## GaTa3N6 (space group Cmc21)
ML-r2SCANh results
ion-clamped dielectric constant: 9.2